compound, space group, case, functional, remark, result
Ba3CaRh2O9, C2/c, "neutral O vacancy, O-rich", ML-r²SCAN, -, defect formation enthalpy ΔH_f 1.79 eV
HfMgN2, No. 141, hafnium-site scandium, "an ML model of the study of a defect (r2SCAN, against HSE06's band edges)", further charges may be stable, defect formation energy at mid-gap under the most favorable growth conditions 0.70 eV